Approximate values from a learned model for materials that may not exist (not calculations)

Calculations on the a-SiO₂/a-HfO₂ interface with Cs–Ba oxide interlayer (cation ratio 75:25) with ML-r²SCAN (remark: a learned potential made the glass; this method failed a lab check; the HfO2 is largely crystalline) yield a threshold voltage shift of -2.076 V.

With ML-r²SCAN, we obtain for the (20-1) surface of monoclinic Ti₃Al₂O₉ [Cm, monoclinic] a surface energy per unit area of 1.01 J/m².

Calculations on melt-quenched amorphous Si₀.₆₈Ca₀.₃₂O₀.₃₄₆N₀.₈₈₉ with ML-r2SCAN+rVV10 (remark: a learned potential made the glass) yield an E-modulus of 142 GPa.

With ML-r²SCAN, we obtain for the (010) surface of Mg2Nb2O7 [P-1] (from the bulk band edges) an ionisation energy of 7.66 eV.

With ML-r²SCAN, we obtain for orthorhombic AgNd₄LiO₈ [Cmmm, orthorhombic] an incompressibility of 133 GPa.

With ML-r2SCAN+D3, we obtain for melt-quenched amorphous As₂₆Se₅₁Te₂₃ (remark: a learned potential made the glass) a predicted band gap excluding tail states of 1.33 eV.

With ML-r2SCAN+rVV10 with HSE06 band edges, we obtain for the cubic PrN(100)/hexagonal LaSeF(10-10) interface (remark: 4f levels left out) a VBM of PrN relative to LaSeF of 1.51 eV.

With ML-HSE06 + SOC, we obtain for the Hg₀.₆₈₇₅Cd₀.₀₆₂₅Mg₀.₂₅S₀.₆₈₇₅Te₀.₃₁₂₅/Zn₀.₅₆₂₅Mg₀.₄₃₇₅S₀.₄₃₇₅Te₀.₅₆₂₅ interface grown on ZnTe(110) (remark: this method failed a lab check) a VBM of Hg₀.₆₈₇₅Cd₀.₀₆₂₅Mg₀.₂₅S₀.₆₈₇₅Te₀.₃₁₂₅ relative to Zn₀.₅₆₂₅Mg₀.₄₃₇₅S₀.₄₃₇₅Te₀.₅₆₂₅ of 0.06 eV.